Within ML-r²SCAN+rVV10, a dilute Cu solute in Bi (R-3m) is found to have an E$_{sol}$ relative to the pure solute element of 1.65 eV.
a (0001)-oriented TiBiSbO$_{6}$ surface (P-31c, trigonal) (from the bulk band edges) was studied in ML-DFT (r2SCAN), where its ionisation energy equals 5.23 eV.
Within ML-DFT (r2SCAN), AlLiCsF$_{6}$ (P312, trigonal) is found to have a CBM effective mass of 13.9 m₀.
a (100)-oriented Bi$_{6}$NbY$_{4}$ surface (P2$_{1}$/c, monoclinic) was studied in ML-RPBE, where its ΔE_OOH* (RPBE) equals 2.05 eV.
a (110)-oriented Sn$_{5}$Ag$_{13}$LaBa surface (I4$_{1}$md, tetragonal) was studied in ML-RPBE, where its RPBE-calculated oxygen adsorption energy ΔE_O* equals -0.19 eV.
Sc and As on each other's sites in Sc5BiAsO11 (Pc) (charge: 0) was studied in ML-DFT (r2SCAN), where its formation energy of a pair of neighbouring anti-site defects equals 0.18 eV.
the K$_{0.5}$Ag$_{0.5}$SbO$_{3}$/sodium tantalate interface, (001) orientation, at the in-plane lattice constant of LaInO$_{3}$ was studied in an ML model of a dielectric-dependent hybrid + spin-orbit coupling (remark: this method failed a lab check), where its ΔE$_{v}$ (K$_{0.5}$Ag$_{0.5}$SbO$_{3}$ relative to NaTaO$_{3}$) equals 0.41 eV.
Within ML-r²SCAN+rVV10 with HSE06 band edges, cubic lead selenide (111) with an orthorhombic ruthenium diantimonide (010) overlayer, lattice match 2 is found to have a ΔE$_{v}$ (RuSb$_{2}$ relative to PbSe) of -0.52 eV.